Learned estimates of DFT results for known or invented materials (not simulated directly):

ML-r²SCAN predicts that BaSr2La2YGe6 (space group Pmmn) has a bulk modulus of 50.8 GPa.
ML-r2SCAN+rVV10 predicts that Ra10Sb4O3 (space group I4/mmm) has a bulk modulus of 34.7 GPa.